ML estimates for known or invented materials (not first-principles results).

Formula  Theory  Remark  Electron barrier [eV]
α-In$_{2}$Se$_{3}$ monolayer (tetrahedral In down) in contact with Al(110)  ML-r2SCAN+rVV10 with HSE06 band edges  this method failed a lab check  0.15
PtS$_{2}$ monolayer in contact with ZrSiSe  ML-r2SCAN+rVV10 with HSE06 band edges  this method failed a lab check  0.79